Compound & Functional & Remark & E-modulus [GPa] \\
\hline
a-GeAsTe (atomic ratio Ge:As:Te = 36:13:51) & ML-r2SCAN+rVV10 & a learned potential made the glass & 26 \\
amorphous Hf58Co42 oxynitride with 22% N & ML-r2SCAN+rVV10 & a learned potential made the glass & 138 \\
a-GeSbTeS (atomic ratio Ge:Sb:Te:S = 14:18:47:21) & ML-r2SCAN+rVV10 & a learned potential made the glass & 20 \\
TiW metallic glass (atomic ratio Ti:W = 93:7) & ML-r2SCAN & a learned potential made the glass; the modulus is about 15% above a fully relaxed glass's & 89 \\
a-Ta$_{22}$Ti$_{7.7}$O$_{70.3}$ & ML-r2SCAN+rVV10 & a learned potential made the glass & 96 \\
TaCoB metallic glass (atomic ratio Ta:Co:B = 64:16:20) & ML-r2SCAN & a learned potential made the glass; the modulus is about 15% above a fully relaxed glass's & 193 \\
a-Mg$_{20.2}$Ga$_{10.7}$In$_{6.4}$Sn$_{5.6}$O$_{57.1}$ & ML-r2SCAN+rVV10 & a learned potential made the glass & 123 \\
FeNiLa metallic glass (atomic ratio Fe:Ni:La = 79:12:9) & ML-r2SCAN & a learned potential made the glass; the modulus is about 15% above a fully relaxed glass's & 104 \\
NiScB metallic glass (atomic ratio Ni:Sc:B = 43:42:15) & ML-r2SCAN & a learned potential made the glass; the modulus is about 15% above a fully relaxed glass's & 87 \\
a-GaS (atomic ratio Ga:S = 32:68) & ML-r2SCAN+rVV10 & a learned potential made the glass & 29 \\
a-Ta$_{23.8}$Zr$_{5.6}$O$_{70.6}$ & ML-r2SCAN+rVV10 & a learned potential made the glass & 98 \\
a-Si$_{27.6}$Al$_{5.9}$B$_{1}$O$_{65.5}$ & ML-r2SCAN+rVV10 & a learned potential made the glass & 70 \\
a-Zn$_{22}$Si$_{12.9}$W$_{4.3}$O$_{60.8}$ & ML-r2SCAN+rVV10 & a learned potential made the glass & 71 \\
a-TaTeS (atomic ratio Ta:Te:S = 10:53:37) & ML-r2SCAN+rVV10 & a learned potential made the glass & 21 \\
a-SiBC:H (37 at.% Si, 40 at.% B, 16 at.% C and 7 at.% H, density 1.994 g/cm³) & ML-r2SCAN+rVV10 & a learned potential made the glass & 119 \\
amorphous Co65Si35 oxide & ML-r2SCAN+rVV10 & a learned potential made the glass & 76 \\
a-SnGeSbSe (atomic ratio Sn:Ge:Sb:Se = 23:14:28:35) & ML-r2SCAN+rVV10 & a learned potential made the glass & 31 \\
amorphous Ga42Zr35Si12In11 oxide & ML-r2SCAN+rVV10 & a learned potential made the glass & 113 \\
a-Hf$_{18.5}$Zr$_{9.8}$La$_{3.8}$Mg$_{2.8}$O$_{65.1}$ & ML-r2SCAN+rVV10 & a learned potential made the glass & 133 \\
amorphous Zn55Sn26Ta12P7 oxide & ML-r2SCAN+rVV10 & a learned potential made the glass & 102 \\
a-Ta$_{14.6}$P$_{14}$O$_{71.4}$ & ML-r2SCAN+rVV10 & a learned potential made the glass & 71 \\
a-SiBN:H (8 at.% Si, 52 at.% B, 26 at.% N and 14 at.% H, density 1.953 g/cm³) & ML-r2SCAN+rVV10 & a learned potential made the glass & 139 \\
amorphous Fe51B39Hf10 & ML-r2SCAN & a learned potential made the glass; the modulus is about 15% above a fully relaxed glass's & 207 \\
amorphous W44Zn37N19 & ML-r2SCAN & a learned potential made the glass; the modulus is about 15% above a fully relaxed glass's & 148 \\